Estimates for ideal, clean interfaces

crystal; functional; remark; result
Cu3Au(111) on top of NbO(110) (niobium monoxide structure); ML-estimated r²SCAN+rVV10; this method has passed no lab check, and failed one on pairs that react; work of interfacial separation per unit area 3 J m⁻²
Fm-3m Pd(110) on P-62m Pd2Ge(10-10); ML-estimated r²SCAN+rVV10; -; interface separation energy 3.4 J m⁻²
hexagonal MoTe2(0001) on CaZn2P2(0001); ML-estimated r²SCAN+rVV10; -; interface separation energy 0.4 J m⁻²
V3B4(112) on PtSb(10-11); ML-estimated r²SCAN+rVV10; -; interface separation energy 2.9 J m⁻²
YGe3(021) on hexagonal Co(10-10); ML-estimated r²SCAN+rVV10; -; interface separation energy 3 J m⁻²
Cmcm NbB(001) on P-4m2 Si3Ge(112) [diamond structure (110)]; ML-estimated r²SCAN+rVV10; this method failed a lab check: work of separation; interface separation energy 3.2 J m⁻²
Fe2B(001) on Ho(10-10); ML-estimated r²SCAN+rVV10; -; interface separation energy 4 J m⁻²
TiAl3(112) on Nb3Sn(100); ML-estimated r²SCAN+rVV10; -; interface separation energy 3.5 J m⁻²
Pmmn CuTe(001) on Pmmn Ag3Sn(001); ML-estimated r²SCAN+rVV10; -; interface separation energy 0.5 J m⁻²
FePd(001) on Mg4Nb2O9(0001); ML-estimated r²SCAN+rVV10; this method failed a lab check: work of separation; interface separation energy 1.5 J m⁻²
Ni(111) on BaF2(110) (fluorite structure); ML-estimated r²SCAN+rVV10; this method failed a lab check: a work of adhesion's change between two substrates; work of interfacial separation per unit area 0.5 J m⁻²
Na(100) on Pa(101); ML-estimated r²SCAN+rVV10; -; interface separation energy 1.1 J m⁻²
I4/m Nb5Te4(110) on F-43m ZnS(110); ML-estimated r²SCAN+rVV10; this method failed a lab check: work of separation; interface separation energy 0.4 J m⁻²
Al(001) on top of WO3(010) (monoclinic tungsten trioxide structure); ML-estimated r²SCAN+rVV10; this method failed a lab check: a work of adhesion's change between two substrates; work of interfacial separation per unit area 1.6 J m⁻²
SrSn2As2(0001) on Ru7B3(0001); ML-estimated r²SCAN+rVV10; -; interface separation energy 2.7 J m⁻²
Li(110) on top of NiSi2(111) (fluorite structure); ML-estimated r²SCAN+rVV10; this method has passed no lab check, and failed one on pairs that react; work of interfacial separation per unit area 2.2 J m⁻²
TaON(100) on NaCl(110); ML-estimated r²SCAN+rVV10; -; interface separation energy 0.6 J m⁻²
Ni3N(10-11) on SrZnO2(001); ML-estimated r²SCAN+rVV10; this method failed a lab check: work of separation; interface separation energy 1.9 J m⁻²
Rh(111) on top of Ta2O5(110) (B-type pentoxide structure); ML-estimated r²SCAN+rVV10; this method failed a lab check: a work of adhesion's change between two substrates; work of interfacial separation per unit area 1.4 J m⁻²
SiTe2(01-11) on Cu2ZnSiS4(110); ML-estimated r²SCAN+rVV10; this method failed a lab check: work of separation; interface separation energy 0.3 J m⁻²
PtSe2(0001) on BaTiF6(11-20); ML-estimated r²SCAN+rVV10; this method failed a lab check: work of separation; interface separation energy 0.2 J m⁻²
Ce(001) on top of Si3N4(10−10) (β-silicon nitride structure); ML-estimated r²SCAN+rVV10; this method failed its lab check; work of interfacial separation per unit area 2.6 J m⁻²
HoHg(100) on Ni2Si(100); ML-estimated r²SCAN+rVV10; -; interface separation energy 4 J m⁻²
LuMg(100) on BaB2Se6(001); ML-estimated r²SCAN+rVV10; this method failed a lab check: work of separation; interface separation energy 4.1 J m⁻²